Estimated by a model fitted to DFT

ML-r2SCAN+rVV10 gives P63/mmc Ru(10-11) on P4/mmm FePt(001) a work of separation of 5.26 J/m².
ML-r2SCAN+rVV10 gives Ta2Si(112) [I4/mcm] on SmRh(111) [Pm-3m] a work of separation of 4.21 J/m².
ML-r2SCAN+rVV10 predicts that TiN(001) on α-cristobalite-structured SiO2(111) (remark: this method failed a lab check: a work of adhesion's change between two substrates) has a work of separation of 1.52 J/m².
ML-r2SCAN+rVV10 gives SrNbO3(010) [Pnma] on ZnAl2Se4(001) [I-4] (remark: this method failed a lab check: work of separation) a work of separation of 1.44 J/m².
ML-r2SCAN+rVV10 gives AuSn(10-10) [P6_3/mmc] on GaSe(0001) [P-6m2] (remark: this method failed a lab check: work of separation) a work of separation of 0.29 J/m².
ML-r2SCAN+rVV10 gives Cr2AlC(0001) [P6_3/mmc] on LiGa(110) [Fd-3m] a work of separation of 3.22 J/m².
ML-r2SCAN+rVV10 gives WC(11-20) [P-6m2] on Rb2PtS2(011) [Immm] (remark: this method failed a lab check: work of separation) a work of separation of 0.99 J/m².
ML-r2SCAN+rVV10 gives Ga2O3(01-12) [R-3c] on ZrO2(110) [Fm-3m] a work of separation of 1.99 J/m².
ML-r2SCAN+rVV10 predicts that YNi2(111) [Fd-3m] on TiTe2(0001) [P-3m1] has a work of separation of 1.92 J/m².
ML-r2SCAN+rVV10 gives Pm-3m LaSn3(111) on I4/mmm Sm2O2Te(101) (remark: this method failed a lab check: work of separation) a work of separation of 0.78 J/m².
ML-r2SCAN+rVV10 gives Fd-3m LuIr2(100) on I41md NbP(001) a work of separation of 4.32 J/m².
ML-r2SCAN+rVV10 gives CoGa(110) [Pm-3m] on Ti2AlN(0001) [P6_3/mmc] a work of separation of 4.67 J/m².